Formula, Theory, Remark, Result
Ba0.5Pb0.5ZrO3/YIn0.5Lu0.5O3 on BaZrO3(001), an ML model of a dielectric-dependent hybrid+SOC, this method failed a lab check, valence-band offset (Ba₀.₅Pb₀.₅ZrO₃ minus YIn₀.₅Lu₀.₅O₃) 0.15 eV
"BiInO₃/BaSnO₃ heterostructure, coherently strained to (001)-oriented YInO₃", an ML model of a dielectric-dependent hybrid+SOC, this method failed a lab check, valence-band offset (BiInO₃ minus BaSnO₃) 1.33 eV
Y0.5Bi0.5Al0.25In0.75O3/KNbO3 on Ba0.5Ca0.5TiO3(001), an ML model of a dielectric-dependent hybrid+SOC, this method failed a lab check, valence-band offset (Y₀.₅Bi₀.₅Al₀.₂₅In₀.₇₅O₃ minus KNbO₃) 0.93 eV
BaSn0.25Ti0.75O3/LaInO3 on LaInO3(001), an ML model of a dielectric-dependent hybrid+SOC, this method failed a lab check, valence-band offset (BaSn₀.₂₅Ti₀.₇₅O₃ minus LaInO₃) 0.02 eV
β-AlIn0.25Ga0.75O3/β-Al1.5In0.5O3 on β-Al0.25Sc1.75O3(010), an ML model of a dielectric-dependent hybrid+SOC, this method failed a lab check, valence-band offset (β-AlIn₀.₂₅Ga₀.₇₅O₃ minus β-Al₁.₅In₀.₅O₃) 0.16 eV
"β-Ga₂O₃/β-(AlₓGa₁₋ₓ)₂O₃ (x = 0.625) heterostructure, coherently strained to (2̄01)-oriented β-Al₁.₅In₀.₅O₃", an ML model of a dielectric-dependent hybrid+SOC, this method failed a lab check, valence-band offset (β-Ga₂O₃ minus β-Al₁.₂₅Ga₀.₇₅O₃) 0.27 eV
KTa0.75Sb0.25O3/CaHf0.25Ti0.75O3 on LaScO3(001), an ML model of a dielectric-dependent hybrid+SOC, this method failed a lab check, valence-band offset (KTa₀.₇₅Sb₀.₂₅O₃ minus CaHf₀.₂₅Ti₀.₇₅O₃) -0.23 eV
KTa0.25Nb0.75O3/BiLuO3 on La0.5Y0.5ScO3(001), an ML model of a dielectric-dependent hybrid+SOC, this method failed a lab check, valence-band offset (KTa₀.₂₅Nb₀.₇₅O₃ minus BiLuO₃) -0.96 eV